Estimates, from a fitted model

Property summary for YAgGe: ML-estimated specific electrical resistance, 36.9 μΩ cm.
Room-temperature ML-estimated volume per atom of CSBrF3: 17.71 Å^3
In contrast, Os0.3Fe0.7 (P63/mmc) has an ML-estimated elastic constant C44 of 102 GPa.
If I recall correctly, AsInO4 has an ML-estimated elastic constant C11 of 226 gigapascals.
In the case of NiAl2Ti2O8, the room-temperature ML-estimated volume per atom V₀ is 10.30 Å³.
RT ML-estimated bulk modulus of BaAuF5: 29.5 GPa
Q: What is the ML-estimated thermal conductivity of BaGa2O5?
A: 2.13 W m⁻¹ K⁻¹.
The ML-estimated band gap energy of MgAg2SnS4 is close to 2.23 eV.
Ag2CdPbS4 has an ML-estimated melting point of 870 K at room temperature.
We take the ML-estimated band-gap energy of Rb3WClO4 (P4/nmm) to be 5.34 eV.
P-31c BiTe0.98Mo0.02RhO6 has an ML-estimated fundamental gap that is 2.32 eV.
The room-temperature ML-estimated enthalpy of formation from the elements of BaCeS3 comes to -2.24 eV/atom.